Properties predicted by machine learning for materials that may not exist (not calculations):

Calculations on Hg diffusion via vacancies in tetragonal HgGa2SnAs4 (space group I-42m, no. 121) (ion charge: 2, path: the easiest) with ML-HSE06 on a learned potential's paths yield a barrier height for migration of 1.68 eV. Calculations on Ge migration by the interstitial mechanism in SrGeN2 (space group I-42d) (charge: 2, path: the easiest) with ML-r²SCAN on a learned potential's paths yield a barrier height for migration of 0.62 eV. Calculations on I diffusion via vacancies in monoclinic Ac(CN2)I (space group P21/m, no. 11) (ion charge: 2, path: the easiest) with ML-HSE06 on a learned potential's paths yield a barrier height for migration of 1.39 eV. Calculations on Si diffusing interstitially in tetragonal FeSi2 (space group I4/mcm, no. 140) (path: the easiest) with ML-r²SCAN on a learned potential's paths yield a barrier height for migration of 0.68 eV. Calculations on Pd diffusing interstitially in tetragonal SrLaBi2Pd2 (space group I4/m, no. 87) (path: the easiest) with ML-r²SCAN on a learned potential's paths yield a barrier height for migration of 0.50 eV. Calculations on O diffusion via vacancies in orthorhombic LaScO3 (space group Pnma, no. 62) (ion charge: -2, path: the easiest) with ML-HSE06 on a learned potential's paths yield a barrier height for migration of 0.49 eV. With ML-r²SCAN+rVV10 on a learned potential's paths, we obtain for Se diffusing interstitially in monoclinic Bi4Te3Se3 (space group Cm, no. 8) (path: the easiest) a barrier height for migration of 0.61 eV. Calculations on O migration by the vacancy mechanism in BiNbO4 (space group P21/c) (charge: -2, path: the easiest) with ML-HSE06 on a learned potential's paths yield a barrier height for migration of 0.64 eV. With ML-HSE06 on a learned potential's paths, we obtain for Al diffusion via vacancies in hexagonal Al4GeC4 (space group P63mc, no. 186) (ion charge: 3, path: the easiest) a barrier height for migration of 1.34 eV. With ML-r²SCAN on a learned potential's paths, we obtain for Al diffusing interstitially in hexagonal EuMn2Al9 (space group P6/mmm, no. 191) (path: the easiest) a barrier height for migration of 0.58 eV. Calculations on N diffusing interstitially in monoclinic C9H11NO5S (space group P21, no. 4) (ion charge: 2, path: the easiest) with ML-r²SCAN on a learned potential's paths yield a barrier height for migration of 0.70 eV. Calculations on As diffusion via vacancies in orthorhombic Ba2As3 (space group Immm, no. 71) (path: the easiest) with ML-r²SCAN+rVV10 on a learned potential's paths yield a barrier height for migration of 0.64 eV. With ML-r²SCAN on a learned potential's paths, we obtain for Si diffusion via vacancies in orthorhombic Mn2SiO4 (space group Pnma, no. 62) (ion charge: 3, path: the easiest) a barrier height for migration of 1.51 eV. With ML-r²SCAN on a learned potential's paths, we obtain for Zr diffusion via vacancies in monoclinic Zr5SiSb3 (space group C2/m, no. 12) (path: the easiest) a barrier height for migration of 2.21 eV. With ML-r²SCAN on a learned potential's paths, we obtain for Co diffusion via vacancies in orthorhombic CoZr (space group Pmma, no. 51) (path: the easiest) a barrier height for migration of 1.39 eV. With ML-r²SCAN on a learned potential's paths, we obtain for Ba diffusion via vacancies in triclinic Ba3Hf2MgTi2O12 (space group P-1, no. 2) (ion charge: 2, path: the easiest) a barrier height for migration of 3.77 eV.